Machine-learning estimates for known or invented materials:

ML-r2SCAN meta-GGA run on SiO₂ with a Pb₃W overlayer (remark: a learned potential made the glass; this method failed a lab check) finished: effective workfunction Φ_eff = 3.94 eV
ML-r2SCAN meta-GGA run on Al3Sc on amorphous ZrO2 (remark: a learned potential made the glass; this method failed a lab check) finished: effective workfunction Φ_eff = 3.70 eV
ML-r2SCAN meta-GGA run on NiSb on amorphous SiO2 (remark: a learned potential made the glass; this method failed a lab check) finished: effective workfunction Φ_eff = 4.58 eV
ML-r2SCAN meta-GGA run on SiO₂ with a Sc₃Mo overlayer (remark: a learned potential made the glass; this method failed a lab check) finished: effective workfunction Φ_eff = 3.29 eV
ML-r2SCAN meta-GGA run on Al₂O₃ with an IrZr overlayer (remark: a learned potential made the glass; this method failed a lab check) finished: effective workfunction Φ_eff = 3.75 eV
ML-r2SCAN meta-GGA run on MgSr on amorphous HfO2 (remark: a learned potential made the glass; this method failed a lab check) finished: effective workfunction Φ_eff = 3.20 eV
ML-r2SCAN meta-GGA run on Tl3Be on amorphous HfO2 (remark: a learned potential made the glass; this method failed a lab check) finished: effective workfunction Φ_eff = 3.64 eV
ML-r2SCAN meta-GGA run on ZrO₂ with a crystalline V₃NbC₄ overlayer (remark: a learned potential made the glass; this method failed a lab check) finished: effective workfunction Φ_eff = 4.22 eV
ML-r2SCAN meta-GGA run on WTl on amorphous HfSiO4 (remark: a learned potential made the glass; this method failed a lab check) finished: effective workfunction Φ_eff = 4.14 eV
ML-r2SCAN meta-GGA run on ZrO₂ with a crystalline Ti₃HfC₄ overlayer (remark: a learned potential made the glass; this method failed a lab check) finished: effective workfunction Φ_eff = 4.65 eV
ML-r2SCAN meta-GGA run on Al₂O₃ with a crystalline Ir₃HfN₄ overlayer (remark: a learned potential made the glass; this method failed a lab check) finished: effective workfunction Φ_eff = 4.86 eV
ML-r2SCAN meta-GGA run on MoW on amorphous ZrO2 (remark: a learned potential made the glass; this method failed a lab check) finished: effective workfunction Φ_eff = 4.02 eV
ML-r2SCAN meta-GGA run on HfSiO₄ with a BeZr overlayer (remark: a learned potential made the glass; this method failed a lab check) finished: effective workfunction Φ_eff = 3.86 eV
ML-r2SCAN meta-GGA run on ZrO₂ with a CoSn overlayer, interfacial oxygen 2 nm⁻² (remark: a learned potential made the glass; this method failed a lab check) finished: effective workfunction Φ_eff = 4.46 eV
ML-r2SCAN meta-GGA run on Al₂O₃ with a RhMo overlayer (remark: a learned potential made the glass; this method failed a lab check) finished: effective workfunction Φ_eff = 4.37 eV
ML-r2SCAN meta-GGA run on ZrO₂ with a ScTi overlayer (remark: a learned potential made the glass; this method failed a lab check) finished: effective workfunction Φ_eff = 3.62 eV
ML-r2SCAN meta-GGA run on HfO₂ with an In₃V overlayer (remark: a learned potential made the glass; this method failed a lab check) finished: effective workfunction Φ_eff = 3.95 eV
ML-r2SCAN meta-GGA run on ZrO₂ with a crystalline NbSb overlayer, interfacial oxygen 4.5 nm⁻² (remark: a learned potential made the glass; this method failed a lab check) finished: effective workfunction Φ_eff = 4.32 eV
ML-r2SCAN meta-GGA run on Al₂O₃ with a CaTi overlayer (remark: a learned potential made the glass; this method failed a lab check) finished: effective workfunction Φ_eff = 3.27 eV
ML-r2SCAN meta-GGA run on Al₂O₃ with a crystalline TaZr overlayer (remark: a learned potential made the glass; this method failed a lab check) finished: effective workfunction Φ_eff = 3.72 eV
ML-r2SCAN meta-GGA run on SiO₂ with a crystalline RhW overlayer (remark: a learned potential made the glass; this method failed a lab check) finished: effective workfunction Φ_eff = 4.53 eV
ML-r2SCAN meta-GGA run on ZrO₂ with a Co₃Hf overlayer, interfacial oxygen 7 nm⁻² (remark: a learned potential made the glass; this method failed a lab check) finished: effective workfunction Φ_eff = 4.22 eV
ML-r2SCAN meta-GGA run on ZrO₂ with a HfOs overlayer, interfacial oxygen 4.5 nm⁻² (remark: a learned potential made the glass; this method failed a lab check) finished: effective workfunction Φ_eff = 3.75 eV
ML-r2SCAN meta-GGA run on SiO₂ with a Co₃Cr overlayer (remark: a learned potential made the glass; this method failed a lab check) finished: effective workfunction Φ_eff = 4.22 eV
ML-r2SCAN meta-GGA run on HfO₂ with a crystalline AuPt overlayer, interfacial oxygen 2 nm⁻² (remark: a learned potential made the glass; this method failed a lab check) finished: effective workfunction Φ_eff = 5.91 eV
ML-r2SCAN meta-GGA run on SiO₂ with a ScW overlayer (remark: a learned potential made the glass; this method failed a lab check) finished: effective workfunction Φ_eff = 3.32 eV
ML-r2SCAN meta-GGA run on ZrO₂ with a Ba₃Pt overlayer (remark: a learned potential made the glass; this method failed a lab check) finished: effective workfunction Φ_eff = 3.53 eV
ML-r2SCAN meta-GGA run on crystalline Hf3TiC4 on amorphous ZrO2 with 7 O/nm² between them (remark: a learned potential made the glass; this method failed a lab check) finished: effective workfunction Φ_eff = 3.65 eV
ML-r2SCAN meta-GGA run on HfO₂ with a crystalline Ti₃Hf overlayer (remark: a learned potential made the glass; this method failed a lab check) finished: effective workfunction Φ_eff = 3.59 eV
ML-r2SCAN meta-GGA run on HfO₂ with a crystalline Mo₃NbN₄ overlayer, interfacial oxygen 4.5 nm⁻² (remark: a learned potential made the glass; this method failed a lab check) finished: effective workfunction Φ_eff = 4.95 eV
ML-r2SCAN meta-GGA run on BaBi on amorphous ZrO2 (remark: a learned potential made the glass; this method failed a lab check) finished: effective workfunction Φ_eff = 3.59 eV
ML-r2SCAN meta-GGA run on SiO₂ with an Ag₃La overlayer (remark: a learned potential made the glass; this method failed a lab check) finished: effective workfunction Φ_eff = 3.34 eV